Predictions of a model fitted to DFT (not simulated directly)

## C6H14Cl2N2O2Sn [Pc]
ML-r2SCAN+rVV10 results
predicted minimum direct band gap: 4.8 eV

## lithium manganese titanium selenide (Li2MnTi3Se8) [R-3m]
ML-r2SCAN meta-GGA results
13 component of the elastic stiffness tensor in Voigt notation: 34 GPa